| Compound | Space group | System | Theory | Remark | Result |
|---|---|---|---|---|---|
| (001)-oriented HfN₃Ti₂ surface | P4/nmm, tetragonal | - | ML-r²SCAN | - | work function 2.33 eV |
| Gd on 4H-SiC(0001) | - | - | ML-r2SCAN with HSE06 band edges | this method failed a lab check; 4f levels left out | electron barrier 1.09 eV |
| Fd-3m ZnGa2O4(111) on Fd-3m YPt2(110) | - | - | ML-r2SCAN+rVV10 | this method failed a lab check | work of separation 3.66 J/m² |
| K₂O₅V₂ | Pbam, orthorhombic | - | ML-r²SCAN | - | bulk modulus 56 GPa |
| BaO₃Zn₂ | Cc, monoclinic | - | ML-r2SCAN+rVV10 | - | predicted band gap 2.13 eV |
| ErH₂ on GaSb(110) | - | - | ML-r²SCAN | - | interface energy 0.41 J/m² |
| (112̄0)-oriented sodium antimonate surface | R3̄, rhombohedral | from the bulk band edges | ML-HSE06 | - | ionization energy 8.89 eV |
| interface of AlGaAs (Al fraction 0.875) with InAlP (In fraction 0.1875) (substrate: AlAs(001)) | - | - | ML-HSE06 + spin-orbit coupling | this method failed a lab check | hole barrier from the first layer into the second 0.34 eV |
| C14H18N2O | P-1 | (1-10) surface | ML-r2SCAN+rVV10 | - | ionization energy 5.00 eV |
| Ba₃H₁₂Ir₂ | P3̄m1, trigonal | - | ML-r²SCAN | - | electronic permittivity 3.87 |
| SiSrLaOx glass (Si:Sr:La = 80:12:8) | - | - | an ML model of a learned potential | - | density 2.83 g/cm³ |
| ThTaB4 | Pbam | (010) surface | ML-r²SCAN | - | work function 3.79 eV |
| amorphous Ge96Ti4 oxide | - | - | ML-r2SCAN with HSE06's shift | a learned potential made the glass; this method failed a lab check | predicted Tauc gap 4.96 eV |
| In0.4375Al0.5625As0.4375P0.5625/InP on InP(001) | - | - | ML-HSE06 + spin-orbit coupling | this method failed a lab check | electron barrier from the first layer into the second -0.41 eV |
| GeRhSc₂Sr | P4/nmm, tetragonal | - | ML-LDA | - | bulk modulus 71 GPa |
| amorphous Zr85Si15 oxide | - | - | ML-r2SCAN with HSE06's shift | a learned potential made the glass; this method failed a lab check | predicted Tauc gap 5.19 eV |
| Sn₀.₃₈Al₀.₃₂Zr₀.₁₉Sc₀.₁₁Ox glass | - | - | ML-r2SCAN+rVV10 | a learned potential made the glass | Young's modulus 140 GPa |
| CoAl(110) on NbC(001) (rock salt structure) | - | - | ML-r2SCAN+rVV10 | this method failed a lab check | work of separation 2.65 J/m² |
| NdHoO2F2 | P4/nmm | O on F's site | ML-r2SCAN with HSE06 band edges | further charges may be stable; 4f levels left out | transition level above valence band (0/-1) 1.12 eV |
| (101)-oriented GaO₆Y₃ surface | P1̄, triclinic | from the bulk band edges | ML-HSE06 | - | ionization energy 7.03 eV |
| Li(110) on LiF(001) (rock salt structure) | - | - | ML-r2SCAN+rVV10 with HSE06 band edges | - | electron barrier 3.80 eV |
| a-SiO₂/(Ga,B)O_x/a-HfO₂ (Ga:B = 75:25 in the interlayer) | - | - | ML-r²SCAN | a learned potential made the glass; this method failed a lab check; the HfO2 is largely crystalline | threshold shift 0.097 V |
| Al₅LaRh₂ | Immm, orthorhombic | - | ML-r²SCAN | - | predicted band gap 0.00 eV |
| Li2BaBr4 | Pnma | (001) surface | ML-r²SCAN | - | surface energy 0.21 J/m2 |
| HgMnO₅P | Cc, monoclinic | - | ML-r2SCAN+U and HSE06 | - | electronic permittivity 4.05 |
| B₄CrDy | Pbam, orthorhombic | - | ML-HSE06 | 4f levels left out | predicted band gap 0.29 eV |
| (100)-oriented AuO₃Y surface | Pbcm, orthorhombic | from the bulk band edges | ML-r²SCAN | - | ionization energy 5.67 eV |
| Ca₂Hf₇Te₁₆ | P4̄b2, tetragonal | Ca vacancy defect (Vac(Ca)) | an ML model of the study of a defect (r2SCAN, against HSE06's band edges, with one trapped carrier's self-interaction removed) | further charges may be stable | defect's formation energy in mid-gap, under the growth that favours it 0.45 eV |
| Ge–Te–Se glass (18 at.% Ge, 62 at.% Te and 20 at.% Se) | - | - | ML-r2SCAN with HSE06's shift | a learned potential made the glass; this method failed a lab check | predicted Tauc gap 0.76 eV |
| (512̄)-oriented AgAlMgSe₃ surface | Cm, monoclinic | - | ML-r2SCAN+rVV10 | - | surface energy 0.54 J/m2 |
| CuPtSb₂Sc₂ | Pm, monoclinic | - | ML-r²SCAN | - | plasma frequency 2.00 eV |
| Na2C6O4Br2·2H2O | P21/c | - | ML-r2SCAN and r2SCAN+rVV10 | - | electronic permittivity 3.34 |